None of the values below was calculated or measured; each is a machine-learned estimate of what the named method would yield. Some random noise has been added.

Entry for the C_i defect at the boundary between Si(001) and a film of Ga (α-gallium) (remark: an idealized interface): ML-predicted r2SCAN minimum segregation energy (interface minus semiconductor interior, at the most favourable site) = -1.50 eV.
Entry for the Fe(110)/ZrO2(001) (baddeleyite structure) interface with Cl at 0.50 monolayer coverage (remark: not checked against measurements): ML-predicted r2SCAN relaxed work of separation (cost per unit area of detaching the film, with the impurity on the more favourable face) = about 0.1 J/m2.
For the interfacial segregation energy for S at a site normally held by Si at the buried interface of GdSi (FeB type)-covered SiGe(110) (remark: an idealized interface), the ML-predicted r2SCAN value is -5.0 eV.
Note on Ge (Fd-3m) containing one S atom in an interstitial position attached to a monovacancy with four In substituted in its first shell: incremental binding energy (separate cluster and interstitial minus the combined complex, all neutral) with ML-predicted HSE06 is 4.74 eV.
When an interface between HfMo2 and Si(110) containing Te on a host lattice site (remark: an idealized interface) is treated with ML-predicted r2SCAN, the segregation energy is about -2.2 eV.
For a system consisting of Ge containing one Na atom in an interstitial position attached to a vacant site bordered by four As in substitutional positions (remark: all defects neutral), the ML-predicted HSE06 interstitial trapping energy is about 1.4 eV.
The ML-predicted r2SCAN prediction for the segregation energy of interstitial Zn at the junction of Ca and SiGe(001) (remark: an idealized interface) is -3.0 eV.
If ML-predicted HSE06 is used for Te on the O sublattice directly beside substitutional Fe on the Si site in orthorhombic Si2N2O, the resulting complex binding energy (sum of the two neutral formation energies minus that of the neutral pair) is about 1.6 eV.
The ML-predicted r2SCAN functional places the interfacial dopant segregation energy for Zn substituting for Si at the interface of Rh2Sb on Si(110) (remark: an idealized interface) at about -1.3 eV.
ML-predicted r2SCAN segregation energy (energy change on moving the dopant from inside the semiconductor to its most stable interface site) for the Al_i defect located at the Si(111)/In boundary (remark: an idealized interface): -2.05 eV.
If ML-predicted r2SCAN is used for a single Sb atom replacing Si sitting between the Ga film and the SiGe(001) surface (remark: an idealized interface), the resulting segregation energy per dopant atom is -0.92 eV.
Note on Li at an interstitial site at an interface site in the amorphous HfTiO4/Si(001) stack (remark: an idealized interface; a learned potential made the glass): segregation energy (minimum dopant energy over interface sites minus its energy within the semiconductor) with ML-predicted r2SCAN is -2.01 eV.
Entry for the K(110)/Ni2Si(100) (Co2Si structure) interface with N at a dose of 2.3e14 cm^-2 (remark: this method has passed no lab check, and failed one on pairs that react): ML-predicted r2SCAN+rVV10 relaxed work of separation (impurity left on the energetically preferred surface) = 1.3 J/m2.
The ML-predicted HSE06 functional places the association energy (energy released on pairing, with all species neutral) for a single In atom replacing Hf next to the Li_i defect in HfO2 (P21/c) at 5.0 eV.
When an overlayer of Pt(001) on Li-ended γ-LiAlO2-type LiAlO2(101) with 3.2 atoms of Mn per square nanometre at the buried interface (remark: not checked against measurements) is treated with ML-predicted r2SCAN, the relaxed work of separation (impurity left on the energetically preferred surface) is 1.70 J/m2.
